- orthorhombic TiV2Mo3B4 (space group Amm2): ML-r²SCAN unscreened plasma frequency 3.82 eV
- tetragonal Ti4CN3 (space group I4/mmm): ML-r²SCAN, from the Fermi surface ⟨ħω_p⟩ 6.25 eV
- trigonal Ca2AlNi2Au4 (space group P-3m1): ML-r²SCAN unscreened plasma frequency 4.20 eV
- monoclinic Bi12Ir6In (space group Cm): ML-r²SCAN unscreened plasma frequency 2.10 eV
- rhombohedral NiPd6Ru2Pt6RhW2 (space group R-3m): ML-r²SCAN unscreened plasma frequency 3.96 eV
- tetragonal SrLa8ScIr3PdRh (space group P4mm): ML-r²SCAN unscreened plasma frequency 2.55 eV
- orthorhombic SrCa7Ga6Cu10Ir2 (space group Pmmm): ML-r²SCAN unscreened plasma frequency 3.59 eV
- cubic IrScAl4 (space group F-43m): ML-r²SCAN unscreened plasma frequency 1.66 eV
- trigonal Hf2S (space group P-3m1): ML-r²SCAN unscreened plasma frequency 3.53 eV
- Zn3Ga2Al2 (space group P-1): ML-r²SCAN unscreened plasma frequency 8.68 eV
- cubic EuHg (space group Pm-3m): ML-r²SCAN, from the Fermi surface ⟨ħω_p⟩ 4.24 eV
- orthorhombic Sc4MgC2 (space group Cmcm): ML-r²SCAN unscreened plasma frequency 2.22 eV
- monoclinic ZrGa2Al3 (space group C2/c): ML-r²SCAN unscreened plasma frequency 4.60 eV
- rhombohedral La3Sc3Fe2Co6Pt3 (space group R-3m): ML-r²SCAN unscreened plasma frequency 2.08 eV
- HfCoIn5 (space group P4/mmm): ML-r²SCAN unscreened plasma frequency 4.35 eV
- orthorhombic Ca5Cu12Ag8Au5 (space group Amm2): ML-r²SCAN unscreened plasma frequency 4.71 eV